Machine-learning estimates, not calculations

Crystal & Theory & Remark & Work of separation [J/m²] \\
\hline
film of Re(10-11) on MgS(100) & ML-estimated r2SCAN+rVV10 & this method failed a lab check: work of separation & 1.44 \\
CaF2(111) with a Pd(111) overlayer & ML-estimated r2SCAN+rVV10 & this method failed a lab check: a work of adhesion's change between two substrates & 0.57 \\